Output of a DFT surrogate for real and hypothetical materials.

BaGa2O4 (barium gallium oxide) (space group R-3c) by ML-DFT-r2SCAN => mean electron effective mass 0.38 electron masses